Crystal  Functional  Remark  Schottky barrier height for electrons [eV]
film of Y3Ge5 on GaN(000-1)  ML-r2SCAN with HSE06 band edges  this method failed a lab check  0.50
film of Mg2La on Si(110), with Cl segregation  ML-r2SCAN with HSE06 band edges  this method failed a lab check  0.43